Co2CrGe (space group Fm-3m) by ML-r²SCAN → shear modulus of elasticity 101 GPa
Nb2P (space group P-62m) by ML-r²SCAN → ρ(300 K) 117 uOhm cm
ordered Mg0.25Cd0.75Te(110) surface (space group I-42m) by ML-r2SCAN+rVV10 → surface formation energy 0.40 J/m^2
MgAg5 (space group P6/mmm), Mg/Ag site exchange, charge: 0 by ML-r²SCAN → antisite pair formation energy (nearby sites) 0.24 eV
Hf2SnB(10-10) surface (space group P63/mmc) by ML-r²SCAN → surface formation energy 1.79 J/m^2
Ta2O5(110)–Ru(0001) interface by ML-r2SCAN+rVV10 with HSE06 band edges → electron barrier height 1.81 eV
glassy Ga–Ge–As–Se–S (13 at.% Ga, 4 at.% Ge, 30 at.% As, 40 at.% Se and 13 at.% S) by ML-r2SCAN+D3 (remark: a learned potential made the glass) → formation energy -0.21 eV/atom
VIr3/ZnO(10-10) interface by ML-r2SCAN with HSE06 band edges (remark: this method failed a lab check) → electron barrier height -0.06 eV
MoNi3 on 3C-SiC(001) by ML-r2SCAN with HSE06 band edges (remark: this method failed a lab check) → electron barrier height 0.70 eV
glassy Ge–Te–Se (34 at.% Ge, 14 at.% Te and 52 at.% Se) by ML-r²SCAN (remark: a learned potential made the glass) → low-frequency dielectric constant 11.5
Ti2N on AlAs(001) by ML-r²SCAN → interfacial energy σ 1.13 J/m^2
KNaMg3O4 (space group Cm) by ML-r²SCAN → me* 0.42 m0